Estimates, from a fitted model

# ML-estimated volume per atom [Å³/atom]; ML-estimated formation enthalpy per atom [eV/atom]
Ac3DyCl12 28.2 -2.82
RbNp3O8 15.39 -3.23
LuU2F5 16.37 -3.47
PuH7Sn4N2Cl6 19.29 -0.89
Ag2PuRu 18.65 -0.07
ThBr3O8 16.48 -0.85
Rb2SrPa3O9 16.70 -3.47
ThGe2Rh2 17.85 -0.93
RbUAu5O11F 15.09 -1.06
Rb2NaUCl6 [Fm-3m] 31.4 -2.26
UNbIn 22.4 -0.14
Ce6Np2O 27.7 -0.65
NaTeNpH2O7 12.68 -1.85
Rb5PuCl8O6 26.2 -1.79
PuAg2S3 21.6 -1.01
U2IO 23.0 -1.72
Cd3LaPa3S12 23.7 -1.55
Cs2USe3 37.1 -1.62
Na2U3S2O14 14.89 -2.58
U3MnAl7 18.73 -0.32
Tm0.05Th0.95Ru2 18.64 -0.31
U2Co18.9Ni2.1B6 [Fm-3m] 10.47 -0.24
Pu5Ru2.94Re0.06 21.1 -0.24
U2Al3Si2 18.93 -0.42
PuMoIO5 17.30 -2.32
Th2N1.98O0.02S 18.97 -2.29
Rb2UFe3Se6 26.8 -1.02
Pu3Ge2NiPd3 18.90 -0.76
strontium plutonate 15.48 -3.45